{"compound": "La5AsS4", "space_group": "C2/m", "system": "(1 1 -2) face", "method": "ML-r2SCAN+rVV10", "specific surface energy [J/m2]": 0.8}